Calculated results with some random noise added

| Formula | Symmetry | System | Method | Remark | Result |
|---|---|---|---|---|---|
| quartz-type GeO2 | - | N_O-H_i complex | approximate HSE06 | - | ε(+2/+1) above the valence band maximum 0.14 eV |
| Si-I | - | Sn on Si's site next to interstitial C | approximate HSE06 | - | E(+1/0) − E_VBM 0.2 eV |
| hexagonal La2O3 | - | mobile interstitial In [+3] | approximate r2SCAN | The lowest form's or the saddle's largest moves, in the smaller cell and then in HSE06, add up to over 0.8 Å, so HSE06's value is less sure | rate-limiting migration barrier (within the (0 0 1) plane) 1.12 eV |
| zinc-blende CdTe | - | Sc_Cd–V_Cd complex [-1] | approximate HSE06 | - | hopping barrier for long-range diffusion (in all three dimensions) 1.47 eV |
| Ir | Fm-3m | Al migration by the vacancy mechanism, fcc, on Ir's site, paired with a vacancy of Ir | approximate r2SCAN | - | migration energy (in all three dimensions) 1.82 eV |
| m-HfO2 | - | Ba-on-Hf substitution paired with the Nb-on-Hf substitution at nearest-neighbour distance | approximate HSE06 | - | depth of the -1/-2 level below the CBM 1.41 eV |
| h-BN | P63/mmc | Al substituting for B immediately neighbouring substitutional B on the N site | approximate HSE06 | - | +1/0 thermodynamic level (from VBM) 1.98 eV |
| Hf0.5Zr0.5O2 in hafnia's polar orthorhombic form, with Hf and Zr in alternate (001) planes | - | complex of Si at a Hf site and a Hf vacancy | approximate HSE06 | the host may rearrange around Si_Hf–v_Hf(0); the host may rearrange around Si_Hf–v_Hf(-1) | thermodynamic charge transition level (0/-1) from the valence band 2.26 eV |